Cs3KMo2S8 (space group P-3m1) by ML-r²SCAN + SOC → coefficient α of the linear-in-k spin splitting in the conduction band 0.0000 eV Å
monoclinic TlK5F6 (space group #12) by ML-r²SCAN + SOC → coefficient α of the linear-in-k spin splitting in the conduction band 0.0000 eV Å
tetragonal PbSr4O5 (space group #79) by ML-r²SCAN + SOC → coefficient α of the linear-in-k spin splitting in the conduction band 0.1939 eV Å
hexagonal Zn2MnCa2H2O7 (space group #194) by ML-r²SCAN + SOC → coefficient α of the linear-in-k spin splitting in the conduction band 0.0000 eV Å
monoclinic HfLi2Se3 (space group #12) by ML-r²SCAN + SOC → coefficient α of the linear-in-k spin splitting in the conduction band 0.0000 eV Å
trigonal GaPt2Se5F (space group #164) by ML-r²SCAN + SOC → coefficient α of the linear-in-k spin splitting in the conduction band 0.0000 eV Å
monoclinic Li3FrO2 (space group #12) by ML-r²SCAN + SOC → coefficient α of the linear-in-k spin splitting in the conduction band 0.0000 eV Å
triclinic N10H12O2 (space group #2) by ML-r²SCAN + SOC → coefficient α of the linear-in-k spin splitting in the conduction band 0.0000 eV Å
monoclinic PbSiBr6 (space group #12) by ML-r²SCAN + SOC → coefficient α of the linear-in-k spin splitting in the conduction band 0.0000 eV Å
monoclinic C6H6NiLiN4 (space group #14) by ML-r²SCAN + SOC → coefficient α of the linear-in-k spin splitting in the conduction band 0.0000 eV Å
Ac2HPO2 (space group Pbcm) by ML-r²SCAN + SOC → coefficient α of the linear-in-k spin splitting in the conduction band 0.0000 eV Å
Si15H9F5N2O (space group Pna21) by ML-r²SCAN + SOC → coefficient α of the linear-in-k spin splitting in the conduction band 0.0595 eV Å